Neural-network predictions for possibly hypothetical materials.

At the ML-r²SCAN level, Zn3In2Cu2F3 [C2/c] shows a slope of ln(magnetic moment) vs. ln(volume) of 0.73. According to ML-r²SCAN, Hf3Mg10Mn2Zn3 [P1, no. 1] has a slope of ln(magnetic moment) vs. ln(volume) of 0.66. At the ML-r2SCAN+U level, BaCoFeO6Sr [Cm, no. 8] shows a slope of ln(magnetic moment) vs. ln(volume) of 0.43. At the ML-r²SCAN level, MnMoNi6 [P4/mmm, no. 123] shows a slope of ln(magnetic moment) vs. ln(volume) of 0.56. According to ML-r2SCAN+U, Br2CuOY [P4/nmm, no. 129] has a slope of ln(magnetic moment) vs. ln(volume) of 0.12. According to ML-r²SCAN, Bi9Fe6NiSi2Zr15 [R3m, no. 160] has a slope of ln(magnetic moment) vs. ln(volume) of 2.37. According to ML-r2SCAN+U, YbMnVOs2O9 [I4/mmm] has a slope of ln(magnetic moment) vs. ln(volume) of 0.36. According to ML-r²SCAN, IrLa2P [Fmmm, no. 69] has a slope of ln(magnetic moment) vs. ln(volume) of 2.22. According to ML-r2SCAN+rVV10, MnRbSb [P4/nmm, no. 129] has a slope of ln(magnetic moment) vs. ln(volume) of 0.12. According to ML-r²SCAN, Ir3Rh2Sc3Zn4 [Pm, no. 6] has a slope of ln(magnetic moment) vs. ln(volume) of 3.67. According to ML-r²SCAN, NiRhPt [P4mm] has a slope of ln(magnetic moment) vs. ln(volume) of 1.24. At the ML-r²SCAN level, Ag2NiY8 [C2/m, no. 12] shows a slope of ln(magnetic moment) vs. ln(volume) of 0.92.